Approximate values: calculated results with some random noise added.

For reference, the approximate dielectric-dependent hybrid + spin-orbit coupling ΔEv (AgTa0.25Nb0.75O3 relative to SrSnO3) for AgTa0.25Nb0.75O3/SrSnO3 on AgTa0.25Nb0.75O3(001) is 1.4 eV.
For reference, the approximate HSE06 + spin-orbit coupling ΔEv (In0.6875Al0.3125As0.25P0.75 relative to InP) for the In0.6875Al0.3125As0.25P0.75/InP heterojunction on InP(001) is about 0.2 eV.
Within the approximate dielectric-dependent hybrid + spin-orbit coupling approximation, the ΔEv (SrTiO3 relative to LaGaO3) for the SrTiO3/LaGaO3 heterojunction on LaGaO3(001) takes the value about 0.26 eV.
Applied to the In0.8125Al0.1875As0.5P0.5/InP heterojunction on InP(001), approximate HSE06 + spin-orbit coupling gives the ΔEv (In0.8125Al0.1875As0.5P0.5 relative to InP) as about 0.3 eV.
In the approximate HSE06 + spin-orbit coupling description of Al0.75Ga0.25As/In0.625Al0.375As0.375P0.625 on GaAs(001), the ΔEv (Al0.75Ga0.25As relative to In0.625Al0.375As0.375P0.625) is about -0.2 eV.
Applied to the AlSb/InAs heterojunction on Al0.875Ga0.125Sb(001), approximate HSE06 + spin-orbit coupling gives the ΔEv (AlSb relative to InAs) as about 0.1 eV.
For the ΔEv (In0.3125Al0.0625Ga0.625Sb relative to In0.75Ga0.25As0.5Sb0.5) of the In0.3125Al0.0625Ga0.625Sb/In0.75Ga0.25As0.5Sb0.5 heterojunction on In0.5Al0.5Sb(001) (remark: a layer has next to no gap), approximate HSE06 + spin-orbit coupling yields 0.2 eV.
Turning to the AlGaN (Al fraction 0.9375)/InAlN (In fraction 0.125) heterojunction on GaN(0001) (remark: this method failed a lab check: barrier for holes), the approximate HSE06 + spin-orbit coupling ΔEv (Al0.9375Ga0.0625N relative to In0.125Al0.875N) amounts to about 0.00 eV.
For the ΔEv (β-Al0.25In0.25Ga1.5O3 relative to β-Al0.5Ga1.5O3) of β-Al0.25In0.25Ga1.5O3/β-Al0.5Ga1.5O3 on β-Ga2O3(001) (remark: this method failed a lab check: barrier for holes), approximate dielectric-dependent hybrid + spin-orbit coupling yields 0.08 eV.
As for Ge0.96875Sn0.03125/Si0.28125Ge0.71875 on Si0.25Ge0.75(001), the ΔEv (Ge0.96875Sn0.03125 relative to Si0.28125Ge0.71875) with approximate HSE06 + spin-orbit coupling comes out at 0.3 eV.
The approximate HSE06 + spin-orbit coupling number for the ΔEv (Al0.25Ga0.75As0.8125P0.1875 relative to In0.3125Al0.25Ga0.4375As) of the Al0.25Ga0.75As0.8125P0.1875/In0.3125Al0.25Ga0.4375As heterojunction on GaAs(001) is -0.09 eV.
Approximate dielectric-dependent hybrid + spin-orbit coupling ΔEv (β-Al0.5Ga1.5O3 relative to β-Al0.75In0.25GaO3) for the β-(Al0.25Ga0.75)2O3/β-Al0.75In0.25GaO3 heterojunction on β-Ga2O3(010) (remark: this method failed a lab check: barrier for holes): about -0.12 eV.
Estimated ΔEv (In0.1875Al0.8125P relative to Al0.875Ga0.125As) for the InAlP (In fraction 0.1875)/AlGaAs (Al fraction 0.875) heterojunction on GaAs(001) (approximate HSE06 + spin-orbit coupling): -0.49 eV.
Approximate HSE06 + spin-orbit coupling | the CdS/ZnMgS (Zn fraction 0.4375) heterojunction on GaAs(001) | ΔEv (CdS relative to Zn0.4375Mg0.5625S) | 0.08 eV
For the ΔEv (Na0.5Ag0.5Ta0.75Sb0.25O3 relative to KTaO3) for the Na0.5Ag0.5Ta0.75Sb0.25O3/KTaO3 heterojunction on KTaO3(001), the approximate dielectric-dependent hybrid + spin-orbit coupling value is 0.57 eV.
According to approximate HSE06 + spin-orbit coupling, the ΔEv (GaAs relative to GaAs0.6875P0.3125) for the GaAs/GaAsP (P fraction 0.3125) heterojunction on GaAs(001) equals -0.2 eV.
Based on approximate HSE06 + spin-orbit coupling, the ΔEv (Zn0.0625Cd0.9375Te relative to MgTe) for the ZnCdTe (Zn fraction 0.0625)/MgTe heterojunction on MgTe(001) is estimated at about 0.62 eV.
